A fitted model's guesses.

Calculations on a germanium/In0.5625Al0.4375As heterostructure (substrate: GaAs(110)) with ML-HSE06 with spin–orbit coupling (remark: this method failed a lab check) yield a hole barrier from Ge into In0.5625Al0.4375As of 0.58 eV. Calculations on Al0.625Ga0.375As0.125P0.875/AlAs on GaSb(001) with ML-HSE06 with spin–orbit coupling (remark: this method failed a lab check) yield a hole barrier from Al0.625Ga0.375As0.125P0.875 into AlAs of 0.08 eV. Calculations on a Cd0.1875Mg0.8125S/Al0.25Ga0.75As0.5625Sb0.4375 heterostructure (substrate: In0.625Ga0.375P(001)) with ML-HSE06 with spin–orbit coupling (remark: this method failed a lab check) yield a hole barrier from Cd0.1875Mg0.8125S into Al0.25Ga0.75As0.5625Sb0.4375 of -2.49 eV. With ML-HSE06 with spin–orbit coupling, we obtain for an In0.1875Ga0.8125As0.5625P0.4375/In0.25Al0.75As0.875P0.125 heterostructure (substrate: GaAs(110)) (remark: this method failed a lab check) a hole barrier from In0.1875Ga0.8125As0.5625P0.4375 into In0.25Al0.75As0.875P0.125 of 0.18 eV. Calculations on an In0.0625Al0.875Ga0.0625N/Al0.375Ga0.625N heterostructure (substrate: GaN(10−10)) with ML-HSE06 with spin–orbit coupling (remark: this method failed a lab check) yield a hole barrier from In0.0625Al0.875Ga0.0625N into Al0.375Ga0.625N of -0.28 eV. With ML-HSE06 with spin–orbit coupling, we obtain for a cadmium telluride/Zn0.3125Cd0.625Mg0.0625S0.6875Se0.3125 heterostructure (substrate: AlP(001)) (remark: this method failed a lab check) a hole barrier from CdTe into Zn0.3125Cd0.625Mg0.0625S0.6875Se0.3125 of 1.68 eV. With ML-HSE06 with spin–orbit coupling, we obtain for In0.125Ga0.875As0.125Sb0.875/In0.125Ga0.875Sb on In0.625Al0.375As(001) (remark: this method failed a lab check) a hole barrier from In0.125Ga0.875As0.125Sb0.875 into In0.125Ga0.875Sb of -0.10 eV. Calculations on GaAs0.875P0.125/GaAs0.5625P0.4375 on In0.875Al0.125P(001) with ML-HSE06 with spin–orbit coupling (remark: this method failed a lab check) yield a hole barrier from GaAs0.875P0.125 into GaAs0.5625P0.4375 of 0.07 eV. Calculations on In0.6875Ga0.3125P/In0.375Al0.625As0.375Sb0.625 on In0.375Al0.625As(001) with ML-HSE06 with spin–orbit coupling (remark: this method failed a lab check) yield a hole barrier from In0.6875Ga0.3125P into In0.375Al0.625As0.375Sb0.625 of -0.88 eV. Calculations on an In0.625Al0.0625Ga0.3125P/In0.625Al0.1875Ga0.1875As0.1875P0.8125 heterostructure (substrate: GaAs(110)) with ML-HSE06 with spin–orbit coupling (remark: this method failed a lab check) yield a hole barrier from In0.625Al0.0625Ga0.3125P into In0.625Al0.1875Ga0.1875As0.1875P0.8125 of -0.08 eV. Calculations on an In0.0625Al0.5Ga0.4375As/In0.125Ga0.875As heterostructure (substrate: InP(001)) with ML-HSE06 with spin–orbit coupling (remark: this method failed a lab check) yield a hole barrier from In0.0625Al0.5Ga0.4375As into In0.125Ga0.875As of -0.26 eV. With ML-HSE06 with spin–orbit coupling, we obtain for GaSb/In0.25Al0.375Ga0.375Sb on In0.0625Ga0.9375Sb(001) (remark: this method failed a lab check) a hole barrier from GaSb into In0.25Al0.375Ga0.375Sb of 0.10 eV.